Machine-learning estimates, not calculations

With ML-predicted r²SCAN+rVV10, we obtain for P6/mmm SrPd<sub>5</sub> (10-10)/Pm-3m TmMg (100) a work of separation of 4.33 J/m².

Calculations on Pm-3m ScAl<sub>3</sub> (100)/Im-3m Nb (111) with ML-predicted r²SCAN+rVV10 yield a work of separation of 3.56 J/m².

Calculations on Os(0001) on BaSO4(100) (baryte structure) with ML-predicted r²SCAN+rVV10 (remark: this method failed a lab check: a work of adhesion's change between two substrates) yield a work of separation of 0.65 J/m².

With ML-predicted r²SCAN+rVV10, we obtain for Pm-3m HfIr<sub>3</sub> (111)/P6<sub>3</sub>/mmc Nb<sub>4</sub>AlC<sub>3</sub> (0001) a work of separation of 5.51 J/m².

Calculations on Fm-3m LaSb (100)/P3<sub>1</sub>21 GeO<sub>2</sub> (10-11) with ML-predicted r²SCAN+rVV10 (remark: this method failed a lab check: work of separation) yield a work of separation of 1.68 J/m².

With ML-predicted r²SCAN+rVV10, we obtain for Fm-3m Ir<sub>2</sub>P (111)/Immm CsS (010) (remark: this method failed a lab check: work of separation) a work of separation of 1.01 J/m².

Calculations on Fd-3m LaRh<sub>2</sub> (111)/Fd-3m LuRh<sub>2</sub> (111) with ML-predicted r²SCAN+rVV10 yield a work of separation of 4.03 J/m².

Calculations on Fm-3m Pd (110)/P6<sub>3</sub>/mmc Al<sub>5</sub>C<sub>3</sub>N (0001) with ML-predicted r²SCAN+rVV10 (remark: this method failed a lab check: work of separation) yield a work of separation of 2.69 J/m².

With ML-predicted r²SCAN+rVV10, we obtain for I4/mmm Y<sub>2</sub>BiO<sub>2</sub> (001)/Ibam SiSe<sub>2</sub> (110) (remark: this method failed a lab check: work of separation) a work of separation of 1.99 J/m².

With ML-predicted r²SCAN+rVV10, we obtain for Pa-3 CuS<sub>2</sub> (100)/R-3m RbLuO<sub>2</sub> (0001) (remark: this method failed a lab check: work of separation) a work of separation of 0.54 J/m².

With ML-predicted r²SCAN+rVV10, we obtain for F-43m ZnTe (111)A/R-3m KLaS<sub>2</sub> (0001) a work of separation of 0.28 J/m².

Calculations on Pt<sub>3</sub>Sn (111)/B-terminated Ta<sub>2</sub>B (001) (CuAl2 structure) with ML-predicted r²SCAN+rVV10 (remark: this method has passed no lab check, and failed one on pairs that react) yield a work of separation of 3.64 J/m².

Calculations on P6<sub>3</sub>/mmc Ti<sub>3</sub>Al (10-10)/Fddd TiSi<sub>2</sub> (001) with ML-predicted r²SCAN+rVV10 yield a work of separation of 3.99 J/m².

Calculations on Pnma YF3(101) on C2/c YNbO4(010) with ML-predicted r²SCAN+rVV10 yield a work of separation of 0.89 J/m².

With ML-predicted r²SCAN+rVV10, we obtain for Pt (001)/CaO (110) (rock salt structure) (remark: this method failed a lab check: a work of adhesion's change between two substrates) a work of separation of 2.07 J/m².

With ML-predicted r²SCAN+rVV10, we obtain for Pm-3m MgPd (110)/R-3c Ni<sub>3</sub>C (10-14) a work of separation of 2.93 J/m².

With ML-predicted r²SCAN+rVV10, we obtain for I4/mcm Co<sub>2</sub>B (110)/Fm-3m Cu (111) a work of separation of 3.92 J/m².

Calculations on Pm-3m TmTl(100) on Pm-3m HoHg(110) with ML-predicted r²SCAN+rVV10 yield a work of separation of 2.18 J/m².

With ML-predicted r²SCAN+rVV10, we obtain for P63/mmc NiAs(10-10) on P-3m1 Ge2As2Te5(0001) (remark: this method failed a lab check: work of separation) a work of separation of 0.42 J/m².

Calculations on P63/mmc MnAs(10-11) on P63/mmc La(0001) with ML-predicted r²SCAN+rVV10 yield a work of separation of 2.67 J/m².

Calculations on Pd(111) on AlN(10−10) (wurtzite structure) with ML-predicted r²SCAN+rVV10 (remark: this method failed its lab check) yield a work of separation of 2.7 J/m².

With ML-predicted r²SCAN+rVV10, we obtain for Immm V<sub>3</sub>B<sub>4</sub> (110)/Fm-3m TiN (100) a work of separation of 3.77 J/m².

Calculations on F-43m InP (100)/F-43m VFeSb (110) with ML-predicted r²SCAN+rVV10 yield a work of separation of 2.58 J/m².

With ML-predicted r²SCAN+rVV10, we obtain for Au (001)/TiSi<sub>2</sub> (001) (C54 structure) (remark: this method has passed no lab check, and failed one on pairs that react) a work of separation of 2.72 J/m².

Calculations on Fm-3m Pt (111)/I-42m Cu<sub>2</sub>CdSnTe<sub>4</sub> (101) with ML-predicted r²SCAN+rVV10 (remark: this method failed a lab check: work of separation) yield a work of separation of 2.31 J/m².

With ML-predicted r²SCAN+rVV10, we obtain for P6<sub>3</sub>/mmc NiAs (10-11)/Fm-3m GeTe (100) (remark: this method failed a lab check: work of separation) a work of separation of 1.35 J/m².

Calculations on R-3 MgPSe3(0001) on P63/mmc K3P(10-10) with ML-predicted r²SCAN+rVV10 yield a work of separation of 0.39 J/m².

With ML-predicted r²SCAN+rVV10, we obtain for Fd-3m YNi<sub>2</sub> (111)/Pmmn Ag<sub>3</sub>Sn (100) a work of separation of 2.53 J/m².

Calculations on AgMg (110)/CoSi (001) (FeSi structure) with ML-predicted r²SCAN+rVV10 (remark: this method has passed no lab check, and failed one on pairs that react) yield a work of separation of 2.41 J/m².

Calculations on Pnma NaMgF<sub>3</sub> (010)/P-43m Cu<sub>3</sub>TaS<sub>4</sub> (100) with ML-predicted r²SCAN+rVV10 yield a work of separation of 0.64 J/m².

With ML-predicted r²SCAN+rVV10, we obtain for Pna21 MgSiN2(100) on C2/c BiVO4(11-1) a work of separation of 1.87 J/m².

With ML-predicted r²SCAN+rVV10, we obtain for I4/mmm WSi<sub>2</sub> (001)/Cmcm CaSO<sub>4</sub> (001) (remark: this method failed a lab check: work of separation) a work of separation of 0.4 J/m².